ML-r2SCAN+rVV10 gives PtC10N2H10Cl4 [C2/m] an estimated direct band gap of 1.23 eV.

ML-r²SCAN gives LaAg5Ga7 [Imm2] a reflectivity (650 nm) of 71.2 %.